According to ML-DFT (r2SCAN), SrIrF₆ [R3̄] has an enthalpy of formation of -2.64 eV per atom.
According to ML-DFT (r2SCAN), Ti₅Ga₃Cu₂Au₂ [Fm3̄m] has an enthalpy of formation of -0.38 eV per atom.
According to ML-DFT (r2SCAN), PdWNi2 [P4/mmm] has an enthalpy of formation of 0.02 eV per atom.
According to ML-DFT-PBEsol, Zr2OsTc [Fm-3m] has an enthalpy of formation of -0.46 eV per atom.